Compound & Symmetry & Method & Highest plasma frequency [eV] \\
\hline
MnCo7Ga3Al3 & R3 & ML-r²SCAN & 3.04 \\
Nb$_{15}$Si$_{8}$PdPt$_{2}$Au$_{4}$ & P4/mmm & ML-r²SCAN & 3.35 \\
Sc6Rh2In & Immm & ML-r²SCAN & 1.69 \\
Sc-Rh-Pt compound Sc$_{4}$RhPt & P2$_{1}$/m & ML-r²SCAN & 2.64 \\
tantalum rhodium selenide Ta$_{2}$RhSe$_{6}$ & R3 & ML-r²SCAN+rVV10 & 2.36 \\
Nb-Ru-Zn compound NbRuZn$_{4}$ & P2$_{1}$/c & ML-r²SCAN & 3.58 \\
Sr3Nd2Al10Ga3Ge2Pd5 & P3m1 & ML-r²SCAN & 4.39 \\
PdCuPt & I4mm & ML-r²SCAN & 6.69 \\
Sr3Fe2ScO9 & P-3m1 & ML-r²SCAN+U & 2.22 \\
Er5CuSbPd3Au2 & Amm2 & ML-r²SCAN & 4.04 \\
Sr-Ag-Cu compound Sr$_{2}$Ag$_{2}$Cu$_{3}$ & C2/m & ML-r²SCAN & 5.16 \\
palladium platinum sulfide Pd$_{2}$PtS$_{2}$ & Ibam & ML-r²SCAN & 3.05 \\
Fe-Pt compound Fe$_{3}$Pt$_{13}$ & Amm2 & ML-r²SCAN & 4.86 \\
Mg$_{2}$FeSi$_{2}$Ru & P$\bar{6}$2m & ML-r²SCAN & 2.76 \\
YGe3Pd26Au14 & C2/m & ML-r²SCAN & 4.03 \\
Ca-Rh-Co compound Ca$_{6}$Rh$_{2}$Co & Immm & ML-r²SCAN & 2.30 \\
Ca-Ni-W-Au compound Ca$_{8}$NiWAu$_{2}$ & P2/m & ML-r²SCAN & 2.22 \\
La-Y-Pd compound LaY$_{2}$Pd & Pnma & ML-r²SCAN & 1.72 \\
Sc$_{20}$Si$_{2}$Te$_{9}$Se$_{6}$S$_{3}$ & Cmmm & ML-r²SCAN+rVV10 & 3.13 \\
SrScPtZn & Amm2 & ML-r²SCAN & 4.02 \\
Mg-Al-Zn compound Mg$_{26}$Al$_{13}$Zn$_{9}$ & P422 & ML-r²SCAN & 4.46 \\
LaPdGe3 & I4mm & ML-r²SCAN & 5.30 \\
scandium platinum silicide Sc$_{5}$Pt$_{4}$Si$_{6}$ & P4/mnc & ML-r²SCAN & 2.78 \\
AlFe2Er & P63/mmc, #194 & ML-r²SCAN & 3.21 \\
FeNi2ZnC & P4/mmm & ML-r²SCAN & 2.39 \\
Sc4HfIr5 & P4/mmm & ML-r²SCAN & 6.32 \\
Pr-Mg-Rh-Ga compound Pr$_{2}$MgRh$_{4}$Ga & P4/mmm & ML-r²SCAN & 3.98 \\
SrAg4Al2 & I4/mmm & ML-r²SCAN & 5.50 \\
V-Co-Ir compound VCoIr$_{6}$ & P4/mmm & ML-r²SCAN & 5.26 \\
NNi$_{6}$Pd$_{2}$ & P$\bar{6}$2m & ML-r²SCAN & 3.50 \\
strontium nickel platinum boride SrNi$_{2}$PtB & Imma & ML-r²SCAN & 3.52 \\
Mg-Pt compound MgPt & P6$_{3}$/mmc & ML-r²SCAN & 7.73 \\